README: all listed values are machine-learned estimates of what the stated method would give and should not be cited as calculations or measurements. Some random noise has been added.

Going by ML-estimated HSE06, the neutral binding energy (referenced to the two isolated neutral defects, positive if pairing is favoured) for the nearest-neighbour pair of an extra Au atom between lattice sites and interstitial Ag in SiGe should be 1.4 eV.
When the defect in Si (Fd-3m) made by adding the Li interstitial to a cluster of one In substituted next to a vacancy is treated with ML-estimated HSE06, the trap binding energy (last interstitial only, all species neutral, positive if trapped) is 1.5 eV.
Here the interstitial trapping energy for the dopant-decorated vacancy Al2V in Si (Fd-3m) after capturing the N_i defect (remark: all defects neutral) is given by ML-estimated HSE06 as 4.9 eV.
Based on ML-estimated HSE06, the incremental interstitial binding energy for the complex formed when the Mo_i defect joins a vacancy decorated with three Ga on adjacent substitutional sites in silicon (remark: all defects neutral) is estimated at 2.1 eV.
The value we adopt for the ML-estimated HSE06 neutral-pair binding energy of H on a host lattice site with the Mo interstitial as its nearest neighbour in Ge (Fd-3m) is 2.6 eV.
For Si containing the Au_i defect attached to a monovacancy with two Ga substituted in its first shell, ML-estimated HSE06 gives the capture energy (drop in energy on adding one neutral interstitial to the neutral cluster) as about 4.9 eV.
With exchange and correlation described by ML-estimated HSE06, the neutral-pair binding energy (positive when the pair is more stable than its separate neutral parts) for SiGe, ordered as zinc blende (the real alloy is random) containing P substituting for Si and the Sc_Si substitutional defect as nearest neighbours is about 1.31 eV.
Turning to Bi at a site normally held by Ge immediately neighbouring one Nb atom in place of a host Ge atom in Ge (Fd-3m), the ML-estimated HSE06 pair binding energy (neutral charge states, negative if unbound) amounts to about 1.25 eV.
Property: pairing energy (isolated neutral defects minus neutral pair, positive if bound); system: the centre in SiGe (F-43m) resulting from the capture of Ag at an interstitial site by the V_Si defect; ML-estimated HSE06 value: 3.2 eV.
